ML-r2SCAN+rVV10 gives Re(0001)/ML WSi<sub>2</sub>N<sub>4</sub> an unrelaxed work of separation W<sub>sep</sub> of 0.48 J/m².
ML-r2SCAN+rVV10 gives Ni(111)/ML BiOBr an unrelaxed work of separation W<sub>sep</sub> of 0.53 J/m².
ML-r2SCAN+rVV10 gives Rh(110)/ML PtS<sub>2</sub> an unrelaxed work of separation W<sub>sep</sub> of 2.28 J/m².
ML-r2SCAN+rVV10 predicts that Ir(100)/ML GeSe has an unrelaxed work of separation W<sub>sep</sub> of 3.39 J/m².